Learned estimates of DFT results for materials that may not exist.

| crystal | symmetry | method | remark | result |
|---|---|---|---|---|
| PbMg₂F₆ | P-31m, No. 162 | ML-r2SCAN meta-GGA | without LO-TO splitting | ω_max(Γ) 481 cm^-1 |
| amorphous Ge8Ga11S81 | - | ML-r2SCAN+D3 | a learned potential made the glass | form. energy -0.17 eV atom⁻¹ |